formula & symmetry & system & functional & remark & result \\
\hline
amorphous tantalum zirconium hafnium oxide (Ta$_{0.84}$Zr$_{0.09}$Hf$_{0.07}$O$_{2.42}$) & - & - & ML-r²SCAN+rVV10 & a learned potential made the glass & energy of formation from the elements -3.1 eV/atom \\
AgIn2AsS2 & I-4m2 & Mg on In's site & ML-r²SCAN+rVV10 with HSE06 band edges & further charges may be stable & ε(0/−1) − E$_{v}$ 0.1 eV \\
amorphous silicon lanthanum oxide (La/(Si+La) = 0.42) & - & - & an ML model of a learned potential & - & density 4.2 g cm⁻³ \\
junction between PbTiO$_{3}$ and KTa$_{0.75}$Sb$_{0.25}$O$_{3}$, pseudomorphic on PbSnO$_{3}$(001) & - & - & an ML model of a dielectric-dependent hybrid + spin-orbit coupling & this method failed a lab check & conduction band discontinuity ΔE$_{c}$ (positive if higher in KTa$_{0.75}$Sb$_{0.25}$O$_{3}$) 0.4 eV \\
monoclinic Cu$_{4}$AlF$_{8}$ & C2/m & - & ML-r²SCAN+U & - & plasma frequency ω$_{p}$ 0.8 eV \\
V$_{5}$Si$_{3}$ on an AlGaN$_{2}$(10-10) substrate & - & - & ML-r²SCAN with HSE06 band edges & this method failed a lab check & electron barrier height 1.7 eV \\
tetragonal Li$_{13}$NbH$_{6}$N$_{2}$O$_{17}$ & I-42m & - & ML-DFT-r2SCAN & without LO-TO splitting & ω$_{max}$(Γ) 3547 cm^-1 \\
β-Al0.75Ga1.25O3/β-AlGaO3 on β-Al0.5In0.25Ga1.25O3(001) & - & - & an ML model of a dielectric-dependent hybrid + spin-orbit coupling & this method failed a lab check & valence band discontinuity ΔE$_{v}$ (positive if higher in β-Al$_{0.75}$Ga$_{1.25}$O$_{3}$) 0.1 eV \\
hexagonal Y$_{2}$ScCu$_{6}$ (30-31) surface & P6/mmm & - & an ML model of the study of adsorption in HSE06 (starting from r²SCAN's structures) & - & N adsorption energy (HSE06) -1.4 eV \\
triclinic KMnW$_{2}$O$_{8}$ & P-1 & - & ML-DFT-r2SCAN & - & predicted band gap 1.3 eV \\
IrGa on a BAs(001) substrate & - & - & ML-r²SCAN with HSE06 band edges & this method failed a lab check & electron barrier height 1.4 eV \\
monoclinic SrAuVTe$_{3}$ & P2$_{1}$/m & - & ML-DFT-r2SCAN & - & B$_{0}$ 42 GPa \\
LaSi$_{2}$ on a H-terminated diamond(001) substrate & - & - & ML-DFT-r2SCAN & - & areal energy density of the interface 1.0 J/m^2 \\
Pt$_{3}$Sn(111)/1L-SnSe contact & - & - & ML-r²SCAN+rVV10 with HSE06 band edges & this method failed a lab check & electron barrier height 0.9 eV \\
monoclinic CaNbVB$_{6}$ & Pc & - & ML-DFT-r2SCAN & - & plasma frequency ω$_{p}$ 2.4 eV \\
cubic AgPaO$_{3}$ & Pn-3 & - & ML-r²SCANh & - & formation energy from the elements -2.8 eV/atom \\